Ba10Re2Bi7Sb5O42 (space group P-1) by ML-r2SCAN meta-GGA → predicted band gap E_g 0.77 eV
Pm-3m Ca3SnO(100) on C2/c SrGeO3(10-1) by ML-r²SCAN+rVV10 with HSE06 band edges → VBO (Ca3SnO relative to SrGeO3) 5.46 eV
AsRhF6 (space group P-3m1) by ML-r²SCAN+rVV10 → shear modulus 19.2 GPa
rhombohedral Cd4Se3S(11-23) (space group R3m) by ML-r²SCAN+rVV10 → surface energy per unit area 0.61 J/m²
Bi2Te3(0001)/Ca3WO6(001) by ML-r²SCAN+rVV10 (remark: this method failed a lab check) → work of separation W_sep 0.42 J/m²
WS2(0001)/Na3As(0001) heterojunction by ML-r²SCAN+rVV10 with HSE06 band edges → VBO (WS2 relative to Na3As) -0.86 eV
C7H6P2O5 (space group I41/amd) by ML-r²SCAN+rVV10 → hole mass 6.7 m₀
orthorhombic BaBeTh2N4 (space group Cmcm) by ML-r2SCAN meta-GGA → hole mass 1.46 m₀
orthorhombic Ta(CO3)(OH) (space group P212121) by ML-r2SCAN meta-GGA → electron effective mass m* 2.22 m₀
orthorhombic Li2BaCuAlAs3 (space group Pmmn) by ML-r2SCAN meta-GGA → bulk elastic modulus 51.8 GPa
rhombohedral Tc4Os4CN(0001) (space group R-3m) by ML-r2SCAN meta-GGA → surface energy per unit area 2.03 J/m²
Hf0.7Sm0.3O1.85/GaN stack by ML-r²SCAN with hybrid band edges (remark: a learned potential made the glass; this method failed a lab check; 4f levels left out) → conduction band discontinuity (Hf0.7Sm0.3O1.85 relative to GaN) 1.76 eV
triclinic CaNbO4 (space group P-1), Zr_Nb by an ML model of the study of a defect (r²SCAN, against HSE06's band edges) (remark: further charges may be stable) → energy of formation of the defect with the Fermi energy at the gap centre, in the growth limit that favours it -0.56 eV
monoclinic Ca2MgGe2 (space group C2/m) by ML-r2SCAN meta-GGA → plasma frequency 1.24 eV
Be35RhO36 (space group P3m1) by ML-HSE06 hybrid DFT → predicted band gap E_g 3.10 eV
monoclinic Sr2Ga2Ge (space group C2/m) by ML-GGA-PBEsol → shear modulus 30.3 GPa